Formula, Method, Remark, Work of adhesion W_ad for rigid separation [J m⁻²]
"CoLu on a-Al2O3, with 4.5 O/nm² at the interface", ML-r2SCAN, a learned potential made the glass, 3.12
aluminum antimonide on a-ZrO2, ML-r2SCAN, a learned potential made the glass, 1.94
Ta3Pt on amorphous HfO2, ML-r2SCAN, a learned potential made the glass, 3.34
"crystalline YZrN2 on a-HfO2, with 2 O/nm² at the interface", ML-r2SCAN, a learned potential made the glass, 3.87
"largely disordered CdPt on a-HfSiO4, with 2 O/nm² at the interface", ML-r2SCAN, a learned potential made the glass, 1.70
"Cd3Sr on a-HfO2, with 4.5 O/nm² at the interface", ML-r2SCAN, a learned potential made the glass, 2.95
"crystalline Ir3Ta on a-Al2O3, with 4.5 O/nm² at the interface", ML-r2SCAN, a learned potential made the glass, 2.62
Co3Tl on a-ZrO2, ML-r2SCAN, a learned potential made the glass, 0.36
"crystalline MgHfN2 on a-Al2O3, with 7 O/nm² at the interface", ML-r2SCAN, a learned potential made the glass, 2.84
"Be3Mn on a-ZrO2, with 2 O/nm² at the interface", ML-r2SCAN, a learned potential made the glass, 3.50
Mo3Ti on a-ZrO2, ML-r2SCAN, a learned potential made the glass, 3.31
crystalline HfTaC2 on a-ZrO2, ML-r2SCAN, a learned potential made the glass, 2.17